Task: estimate the ML-r²SCAN result for the (201) surface of Ta2Se3 (C2/m).
Answer: isotropic surface stress f (tensile positive) 0.51 N/m

Task: estimate the ML-r²SCAN result for a H8 K2 Mg1 N4(0 0 1) slab (P-1).
Answer: isotropic surface stress f (tensile positive) 0.04 N/m

Q: What does ML-r²SCAN give for the (0001) surface of Li3N (P63/mmc)?
A: The isotropic surface stress f (tensile positive) is 1.64 N/m.

Task: estimate the ML-r²SCAN result for a Ga4 Si2 Y3(2 0 -1) slab (C2/m).
Answer: isotropic surface stress f (tensile positive) 1.26 N/m

Task: estimate the ML-r²SCAN result for the (10-11) surface of Ba10Ge7O3 (P-6m2).
Answer: isotropic surface stress f (tensile positive) 0.36 N/m

Q: What does ML-r²SCAN give for the (101) surface of SrB4O7 (Pnma)?
A: The isotropic surface stress f (tensile positive) is 0.04 N/m.

Q: What does ML-r²SCAN give for a Te2 Zn1(2 1 0) slab (Pa-3)?
A: The isotropic surface stress f (tensile positive) is 0.63 N/m.

Q: What does ML-r²SCAN give for a Pt3 Rb2 S6 U1(0 1 1) slab (Fmmm)?
A: The isotropic surface stress f (tensile positive) is 0.23 N/m.

Task: estimate the ML-r2SCAN+rVV10 result for an I1 Ni1 O3 P1(1 0 0) slab (P21/c).
Answer: isotropic surface stress f (tensile positive) 0.34 N/m

Task: estimate the ML-r2SCAN+rVV10 result for the (100) surface of RaTiS3 (Pnma).
Answer: isotropic surface stress f (tensile positive) 0.30 N/m

Task: estimate the ML-r2SCAN+rVV10 result for an As2 Se2 Ta1(2 2 -3) slab (C2/m).
Answer: isotropic surface stress f (tensile positive) 0.25 N/m

Task: estimate the ML-r²SCAN result for an Al1 Ca3 N3(1 3 0) slab (Cmcm).
Answer: isotropic surface stress f (tensile positive) 1.00 N/m

Q: What does ML-r²SCAN give for a Ba3 N1 Tl1(1 1 -2) slab (C2/m)?
A: The isotropic surface stress f (tensile positive) is 0.36 N/m.

Q: What does ML-r²SCAN give for a Ni2 Sc2 Zr1(3 1 0) slab (P4/mbm)?
A: The isotropic surface stress f (tensile positive) is 1.13 N/m.

Q: What does ML-r²SCAN give for the (01-1) surface of Ir3Ga5 (P-1)?
A: The isotropic surface stress f (tensile positive) is 2.54 N/m.

Task: estimate the ML-r²SCAN result for an Ir4 Sr1(1 0 -1) slab (C2/m).
Answer: isotropic surface stress f (tensile positive) 1.91 N/m